Properties predicted by machine learning for possibly hypothetical materials (not first-principles results)

[ML-r2SCAN+rVV10] La2O2S(0001) [P-3m1] with a CaF2(111) [Fm-3m] overlayer (remark: this method failed a lab check): ideal work of separation = 1.1 J m-2
[ML-r2SCAN+rVV10] C(111) [Fd-3m] with a NaInS2(10-11) [R-3m] overlayer (remark: this method failed a lab check): ideal work of separation = 1.7 J m-2
[ML-r2SCAN+rVV10] Pna21 ZnSiN2(010) on Pnma SrGd2O4(100) (remark: this method failed a lab check): ideal work of separation = 1.4 J m-2
[ML-r2SCAN+rVV10] Sb2S3(100) [Pnma] with a ScSb(100) [Fm-3m] overlayer (remark: this method failed a lab check): ideal work of separation = 0.4 J m-2
[ML-r2SCAN+rVV10] Pm-3m CsAu(110) on R-3c NaNO3(10-14) (remark: this method failed a lab check): ideal work of separation = 0.3 J m-2
[ML-r2SCAN+rVV10] P6322 BaAl2O4(0001) on C2/c Y2SiO5(11-1) (remark: this method failed a lab check): ideal work of separation = 2.2 J m-2
[ML-r2SCAN+rVV10] Cu3PSe4(110) [Pmn2_1] with an Ir3Ge7(110) [Im-3m] overlayer (remark: this method failed a lab check): ideal work of separation = 1.1 J m-2
[ML-r2SCAN+rVV10] MgSe(100) [Fm-3m] with a GaN(10-10) [P6_3mc] overlayer (remark: this method failed a lab check): ideal work of separation = 1.0 J m-2